Machine-learning estimates for materials that may not exist (not simulated directly):

When the mercury gallium tin arsenide HgGa₂SnAs₄ (#121) is calculated with ML-r²SCAN+rVV10, the width of the widest forbidden frequency range between phonon bands is 9 1/cm.
When Ba₂NaNi₃P₇O₂₅ (#2) is calculated with ML-r²SCAN+U, the width of the widest forbidden frequency range between phonon bands is 169 1/cm.